Compound & Symmetry & Method & Bulk modulus [GPa] \\
\hline
NaVCl4 & I-4 & ML-r²SCAN+U+rVV10 & 12 \\
AuPt2SeS3 & R-3m & ML-r²SCAN+rVV10 & 89 \\
Sr$_{4}$In$_{3}$Bi$_{4}$ & Immm & ML-r²SCAN+rVV10 & 34 \\
CaY$_{9}$Si$_{2}$ & I4$_{1}$/amd & ML-DFT (r2SCAN) & 45 \\
Ba7Ca2Mn3Nb2O20 & C2/m & ML-r²SCAN+U & 113 \\
CaYTa2 & P4/mmm & ML-DFT (r2SCAN) & 50 \\
KBaGaC$_{6}$ & P$\bar{3}$m1 & ML-DFT (r2SCAN) & 63 \\
Mg5Er8Zn4O21 & I4/m & ML-DFT (r2SCAN) & 155 \\
Zr$_{2}$NiGa$_{3}$ & R$\bar{3}$m & ML-DFT (r2SCAN) & 136 \\
La13B3O24 & P1 & ML-DFT (r2SCAN) & 115 \\
Zr$_{4}$Sb$_{2}$GeTe & P2/m & ML-r²SCAN+rVV10 & 99 \\
CaYFe3O7 & Cmm2 & ML-DFT (r2SCAN) & 137 \\